Within ML-r2SCAN with HSE06 band edges, a Na interstitial in Ag1 Cu4 Na3 O8 in Pmm2 (in the growth limit that most favours this defect) (remark: further charges may be stable) is found to have a defect formation energy at mid-gap of 1.19 eV.
H5 K2 Li1 Zn1 in P63 was studied in ML-DFT-r2SCAN, where its estimated E_gap equals 4.21 eV.
the Hg impurity in Cu at T = 500 K was studied in ML-DFT-r2SCAN, where its GB segregation free energy equals -0.54 eV.
P on S's site in SrS3 in P-421m was studied in ML-DD-RSH-CAM (remark: further charges may be stable), where its (0/1-) acceptor level above the valence band equals 1.34 eV.
a film of Ni (111) on TiB (210) was studied in ML-r2SCAN+rVV10 (remark: this method failed a lab check), where its work of separation (WoS) equals 4.61 J/m^2.
Within ML-HSE06 + SOC, the Ga0.5625In0.4375As/Ga0.875In0.125Sb heterojunction, coherently strained to (001)-oriented In0.375Al0.625As (remark: this method failed a lab check) is found to have a barrier height for electrons going from In0.4375Ga0.5625As to In0.125Ga0.875Sb of 0.68 eV.
Mg diffusion via vacancies in B5 C2 Mg2 Sn1 in P-31m (ion charge: 2, path: the easiest) was studied in ML-HSE06 on a learned potential's paths, where its migration barrier Em equals 1.08 eV.
Within ML-DFT-r2SCAN, Hf1 Nb1 O6 Zr1 in Cmm2 is found to have a mh of 4.3 m₀.
Within ML-r2SCAN+U and HSE06, Mg3 Mn1 O4 in C2/m is found to have a static dielectric constant of 12.1.
the ZrC (100)–1L-SnSe2 interface was studied in ML-r2SCAN+rVV10, where its energy per unit area to separate the interface into unrelaxed slabs equals 0.89 J/m^2.
A dilute Os solute in Cr in Im-3m was studied in ML-DFT-r2SCAN, where its solution energy relative to the elemental solute equals 0.50 eV.
amorphous Zn76Ge19In5 oxide was studied in ML-r2SCAN+rVV10 (remark: a learned potential made the glass), where its E_form equals -1.62 eV per atom.
Rb2Zn2(C2O4)3·2H2O in P21/c was studied in ML-r2SCAN+rVV10, where its mh equals 9.3 m₀.
the (100) Ag3 Mg1 surface in I4/mmm was studied in ML-DFT-r2SCAN, where its work function φ equals 4.13 eV.
Al1 Cu1 O6 Sn2 in P42/mnm was studied in ML-r2SCAN+rVV10, where its Drude plasma frequency equals 0.79 eV.
Within ML-HSE06 + SOC, the Ge/Ge0.6875Si0.3125 heterojunction, coherently strained to (001)-oriented AlAs (remark: this method failed a lab check) is found to have a barrier height for holes going from Ge to Si0.3125Ge0.6875 of 0.23 eV.
Within ML-HSE06 on a learned potential's paths, Zn diffusion via vacancies in Ba1 K2 P8 Zn8 in P21 (ion charge: 3, path: the easiest) is found to have a migration barrier Em of 1.16 eV.
Within ML-r2SCAN+rVV10, amorphous Ga89Zr11 oxynitride with 41% N (remark: a learned potential made the glass) is found to have a Young's modulus (Y) of 133 GPa.
largely disordered Hf3Cr on amorphous HfSiO4 was studied in ML-DFT-r2SCAN (remark: a learned potential made the glass), where its work per unit area to separate the interface without relaxation equals 3.36 J/m^2.
Within ML-DFT-r2SCAN, an amorphous SiO2/HfO2 stack with an oxide layer whose cations are 75% lithium and 25% yttrium (remark: a learned potential made the glass; this method failed a lab check; the HfO2 is largely crystalline) is found to have a ΔVT of -0.757 V.
Within ML-DFT-r2SCAN, the (101) Mg1 Rh2 Zr1 surface in P4/mmm is found to have a surface energy per unit area of 1.95 J/m^2.
the largely disordered HfRu/a-HfSiO4 interface was studied in ML-DFT-r2SCAN (remark: a learned potential made the glass; this method failed a lab check), where its metal gate effective work function equals 4.06 eV.
Within ML-r2SCAN+rVV10 with HSE06 band edges, orthorhombic SrSnO3 (001)/tetragonal CaHBr (001) is found to have a barrier height for holes going from SrSnO3 to CaHBr of -0.36 eV.
C12H17ClN2OS in P-1 was studied in ML-r2SCAN+rVV10, where its rigidity modulus equals 5.1 GPa.